Estimates, from a fitted model

For each compound: ML-estimated refractive index; ML-estimated linear thermal expansion coefficient [10⁻⁶ K⁻¹]; ML-estimated band-gap energy [electron volts]
MgBAsO$_{5}$: 1.66 7.5 5.75